Estimated by a model fitted to DFT

Compound  Symmetry  System  Method  Remark  Result
diamond-cubic Ge  Fd-3m, No. 227  P–Ge defect pair (P_Ge–Ge_i)  ML-hybrid DFT (HSE06)  shallow levels aren't counted  transition level below conduction band (+1/0) 0.14 eV
hexagonal BN  -  K interstitial migration, charge state +1  ML-predicted hybrid DFT (HSE06)  -  migration barrier 0.3 eV
polar orthorhombic HfO2  Pca21, No. 29  Re–O defect pair (Re_Hf–O_i)  estimated hybrid DFT (HSE06)  -  binding energy (positive if they attract) (Re_Hf(-3) + O_i(-2) → Re_Hf–O_i(-5)) -0.23 eV
rutile GeO2  -  C–In defect pair (C_O–In_Ge)  ML-predicted hybrid DFT (HSE06)  -  binding energy (positive if they attract) (C_O(+6) + In_Ge(-1) → C_O–In_Ge(+5)) 3 eV
ZnGaInO4  P2/m, No. 10  P–Ta defect pair (P_Ga–Ta_In), atomically ordered alloy  ML-estimated hybrid DFT (HSE06)  -  binding energy (positive if they attract) (P_Ga(+2) + Ta_In(+2) → P_Ga–Ta_In(+4)) -0.83 eV
diamond-cubic Si  -  vanadium interstitial migration, charge state -1  surrogate hybrid DFT (HSE06)  -  migration barrier 1.41 eV
cuprite Cu2O  -  Sn–C defect pair (Sn_Cu–C_i)  surrogate hybrid DFT (HSE06)  shallow levels aren't counted  transition level above valence band (0/-1) 1.31 eV
β-Ga2O3  -  P–vacancy defect pair (P_O–V_Ga)  estimated hybrid DFT (HSE06)  -  binding energy (positive if they attract) (P_O(+1) + v_Ga(-3) → P_O–v_Ga(-2)) 2.27 eV